ML-r²SCAN+rVV10 gives bilayer CrPSe4 (remark: this method failed a lab check) a work of separation of 0.266 J/m^2.
ML-r2SCAN predicts that LuCo on amorphous HfO2 (remark: a learned potential made the glass; this method failed a lab check) has a Φm,eff of 3.39 eV.
ML-r2SCAN predicts that Cu and Pd on each other's sites in CuPdO3 [R-3] (charge: 0) has a defect formation energy E_form of a closely spaced antisite pair of 1.36 eV.
ML-r2SCAN predicts that Cr in dilute solid solution in elemental tin (Sn) [I41/amd] has a heat of solution ΔH_sol from the pure element of 0.97 eV.
ML-r²SCAN+U gives Ba and Co on each other's sites in BaCo(PO4)2 [C2/m] (charge: 0) a defect formation energy E_form of a closely spaced antisite pair of 6.37 eV.
ML-r²SCAN+rVV10 predicts that the (103) facet of stannic sulfide (SnS2) [I-42d] has a surface energy γ of 0.52 J/m^2.
ML-r²SCAN+rVV10 gives a-Ta-Nb-La-O (cation ratio Ta:Nb:La = 64:19:17) (remark: a learned potential made the glass) an elastic modulus of 82 GPa.
ML-r²SCAN+U and HSE06 gives MgSc2O4 [Fd-3m] an εs of 13.5.
ML-r2SCAN gives the strontium magnesium germanide Sr2MgGe2 [P4/mbm] a plasma frequency of 2.74 eV.
an ML model of the study of a defect (r²SCAN, against HSE06's band edges) predicts that H in an interstitial position (H_i) in Na2MgSbCl [P4/nmm] (remark: further charges may be stable) has a ΔEf of the defect at midgap under optimal growth conditions for its formation of 1.54 eV.
ML-r²SCAN+D3 gives amorphous Sb14Si7Se79 (remark: a learned potential made the glass) an estimated electronic gap not counting tail states of 1.34 eV.
ML-r²SCAN+rVV10 predicts that amorphous W58Al42 oxide (remark: a learned potential made the glass) has an elastic modulus of 50.5 GPa.
ML-r²SCAN+rVV10 with HSE06 band edges gives O vacancy in PbSiO4 [I41/amd] (remark: further charges may be stable) a (0/-1) level relative to the valence band maximum of 2.04 eV.
ML-r²SCAN+rVV10 with HSE06 band edges predicts that Te-site O (O_Te) in barium palladium telluride BaPdTe [I41md] (in the growth that favours it most) (remark: further charges may be stable) has a defect formation energy at mid-gap of 2.57 eV.
ML-HSE06 predicts that the silver manganese tin telluride Ag2MnSnTe4 [Pmn21] has an ε_inf of 8.5.
ML-r2SCAN gives the (100) surface of Ca3Cu14IrPt [P4mm] a surface energy γ of 1.36 J/m^2.